At the ML-HSE06 level, amorphous Ga0.53Si0.41Ti0.06OxNy (N/(N+O) = 0.12) (remark: a learned potential made the glass) shows a predicted bandgap with tail states of 3.95 eV.
At the ML-r2SCAN+rVV10 level, C12H10Br2Se2 in P21 shows a hole effective mass of 4.1 m₀.
At the ML-r2SCAN+rVV10 level, monolayer MoSSe (S side down) on Sb(0001) shows an unrelaxed work of separation W_sep of 0.26 J/m².
At the ML-r²SCAN level, Sr4GaRuO8 in P1 shows a G-modulus of 62 GPa.
According to an ML model of the study of adsorption in HSE06+D4 (starting from r2SCAN's structures), a (101)-oriented NiY surface in P4/mmm has an E_ads(H) from HSE06+D4 of -1.01 eV.
At the ML-HSE06+SOC level, an In0.1875Ga0.8125As/Al0.875Ga0.125As0.8125Sb0.1875 heterostructure, coherently strained to (001)-oriented GaP (remark: this method failed a lab check) shows a conduction-band edge of Al0.875Ga0.125As0.8125Sb0.1875 above that of In0.1875Ga0.8125As of -0.24 eV.
At the ML-r²SCAN level, Mg4SnGe in P4/mmm shows a clamped-ion dielectric permittivity ε(∞) of 14.2.
According to ML-r²SCAN, a dilute Mg impurity in Hf in P63/mmc has an E_sol relative to the pure solute element of 0.38 eV.